Estimates for ideal, clean interfaces

crystal	theory	remark	work of separation [J/m²]
PdCoO₂(0001)/GaO₂H(100)	ML-estimated r²SCAN+rVV10	this method failed a lab check: work of separation	1.47
indium(001)/copper indium telluride (110)	ML-estimated r²SCAN+rVV10	this method failed a lab check: work of separation	0.61
CoGa(111)/niobium diarsenide (201̄)	ML-estimated r²SCAN+rVV10	-	3
lead sulfide (100)/strontium fluoride (110)	ML-estimated r²SCAN+rVV10	-	0.39
Cu₃Al(100)/molybdenum(110)	ML-estimated r²SCAN+rVV10	-	4.05
Pt(111) on LiYF4(101) (scheelite structure)	ML-estimated r²SCAN+rVV10	this method failed a lab check: a work of adhesion's change between two substrates	0.53
CuAl(101̄)/ScPt₃(100)	ML-estimated r²SCAN+rVV10	-	4.42
tantalum nitride (101̄0) (P6̄2m)/Co₂MnAl(111)	ML-estimated r²SCAN+rVV10	-	4.49
niobium(100)/BaMg₂Bi₂(0001)	ML-estimated r²SCAN+rVV10	this method failed a lab check: work of separation	1.9
P-6m2 LiPd(10-11) on C2/m CoGe(001)	ML-estimated r²SCAN+rVV10	-	2.59
titanium(101̄0)/hexagonal yttrium disilicide (101̄0)	ML-estimated r²SCAN+rVV10	-	3.5
titanium diboride (101̄2)/tantalum monoboride (001)	ML-estimated r²SCAN+rVV10	-	4.26
thorium dioxide (110)/neodymium scandate (001)	ML-estimated r²SCAN+rVV10	-	1.69
Cu₃Al(100)/gallium antimonide (111)B	ML-estimated r²SCAN+rVV10	this method failed a lab check: work of separation	1.37
SrMg₂N₂(0001)/tungsten disulfide (0001)	ML-estimated r²SCAN+rVV10	-	0.54
technetium(0001)/titanium dioxide (110) (P4₂/mnm)	ML-estimated r²SCAN+rVV10	this method failed a lab check: work of separation	1.72